Machine-learning estimates, not calculations

P42/mnm ZnF2(100) on P212121 ZnO2H2(001) | ML-estimated r2SCAN+rVV10 | interfacial work of separation: 1.21 J/m2
PbI₂(0001) (P6₃mc) [4H polytype]/CdAs₂(110) (I4₁22) | ML-estimated r2SCAN+rVV10 | interfacial work of separation: 0.36 J/m2
PrH₂(111) (Fm-3m)/Ti₂O(01-11) (P-3m1) | ML-estimated r2SCAN+rVV10 | interfacial work of separation: 1.65 J/m2
RuB₂(001) (Pmmn)/TiO₂(101) (P4₂/mnm) | ML-estimated r2SCAN+rVV10 (remark: this method failed a lab check: work of separation) | interfacial work of separation: 2.15 J/m2
Hf₂Si(101) (I4/mcm)/HfTe₅(010) (Cmcm) | ML-estimated r2SCAN+rVV10 | interfacial work of separation: 1.4 J/m2
I4/m Hf5Te4(110) on P4/nmm Ta2Se(001) | ML-estimated r2SCAN+rVV10 | interfacial work of separation: 0.57 J/m2
AlTi₄N₃(0001) (P6₃/mmc)/SrAu₂O₄(110) (I4₁/a) | ML-estimated r2SCAN+rVV10 (remark: this method failed a lab check: work of separation) | interfacial work of separation: 6.13 J/m2
Au(100) (Fm-3m)/VNi₃(001) (I4/mmm) | ML-estimated r2SCAN+rVV10 | interfacial work of separation: 3.7 J/m2
C(0001) (P6₃/mmc)/TaSb₂(001) (C2/m) | ML-estimated r2SCAN+rVV10 | interfacial work of separation: 0.69 J/m2
I-4 Cu2ZnSnS4(100) on Fd-3m Si(100) | ML-estimated r2SCAN+rVV10 | interfacial work of separation: 1.96 J/m2
Lu₂Sn₂O₇(110) (Fd-3m)/ScAlO₃(001) (Pnma) | ML-estimated r2SCAN+rVV10 | interfacial work of separation: 1.44 J/m2
Li(110)/delafossite-type PtCoO₂(01−12) | ML-estimated r2SCAN+rVV10 (remark: this method has passed no lab check, and failed one on pairs that react) | interfacial work of separation: 2.65 J/m2
FePt(100) (P4/mmm)/Zn₂V₂O₇(110) (C2/m) | ML-estimated r2SCAN+rVV10 (remark: this method failed a lab check: work of separation) | interfacial work of separation: 1.94 J/m2
I4/mmm TiAl3(112) on P42/n Hf3Ge(110) | ML-estimated r2SCAN+rVV10 | interfacial work of separation: 3.74 J/m2
Fddd TiSi2(010) on P63/mmc C(0001) | ML-estimated r2SCAN+rVV10 | interfacial work of separation: 0.28 J/m2
Nb(110) (Im-3m)/Y₂BiO₂(001) (I4/mmm) | ML-estimated r2SCAN+rVV10 | interfacial work of separation: 2.95 J/m2
Nb₂₁S₈(110) (I4/m)/AlN(10-10) (P6₃mc) | ML-estimated r2SCAN+rVV10 (remark: this method failed a lab check: work of separation) | interfacial work of separation: 2.28 J/m2
TiC(100) (Fm-3m)/HfSi₂(010) (Cmcm) | ML-estimated r2SCAN+rVV10 | interfacial work of separation: 2.57 J/m2
I4/mmm In(001) on Fm-3m PaAs(100) | ML-estimated r2SCAN+rVV10 | interfacial work of separation: 1.12 J/m2
SmRh(110) (Pm-3m)/SrZn₂As₂(10-11) (P-3m1) | ML-estimated r2SCAN+rVV10 (remark: this method failed a lab check: work of separation) | interfacial work of separation: 1.47 J/m2
K₃AuO(110) (Pm-3m)/Ba₃GeO(010) (Pnma) | ML-estimated r2SCAN+rVV10 | interfacial work of separation: 1.17 J/m2
TaC(100) (Fm-3m)/CsPbBr₃(010) (Pnma) | ML-estimated r2SCAN+rVV10 (remark: this method failed a lab check: work of separation) | interfacial work of separation: 0.66 J/m2
TlBiTe₂(0001) (R-3m)/Nd₂O₂Se(0001) (P-3m1) | ML-estimated r2SCAN+rVV10 | interfacial work of separation: 0.29 J/m2
Ir₂P(110) (Fm-3m)/PrSF(001) (P4/nmm) | ML-estimated r2SCAN+rVV10 (remark: this method failed a lab check: work of separation) | interfacial work of separation: 1.44 J/m2
P6/mmm TaB2(10-12) on Pm-3m RuAl(110) | ML-estimated r2SCAN+rVV10 | interfacial work of separation: 4.32 J/m2
NaHF₂(01-12) (R-3m)/SeO₂(100) (P4₂/mbc) | ML-estimated r2SCAN+rVV10 | interfacial work of separation: 0.36 J/m2
Fddd TiSi2(010) on Pm-3m CsBr(110) | ML-estimated r2SCAN+rVV10 (remark: this method failed a lab check: work of separation) | interfacial work of separation: 0.49 J/m2
Pnma SrZrO3(010) on Fm-3m Mg2Sn(111) | ML-estimated r2SCAN+rVV10 | interfacial work of separation: 1.24 J/m2
CuInO₂(01-12) (R-3m)/NaLuS₂(0001) (R-3m) | ML-estimated r2SCAN+rVV10 | interfacial work of separation: 0.5 J/m2
YZn(100) (Pm-3m)/MgIn₂S₄(100) (Fd-3m) | ML-estimated r2SCAN+rVV10 (remark: this method failed a lab check: work of separation) | interfacial work of separation: 2.89 J/m2
Y(0001)/rhenium diboride-type ReB₂(11−20) | ML-estimated r2SCAN+rVV10 (remark: this method has passed no lab check, and failed one on pairs that react) | interfacial work of separation: 3.95 J/m2
IrO₂(110) (P4₂/mnm)/PbSe(111) (Fm-3m) | ML-estimated r2SCAN+rVV10 (remark: this method failed a lab check: work of separation) | interfacial work of separation: 0.97 J/m2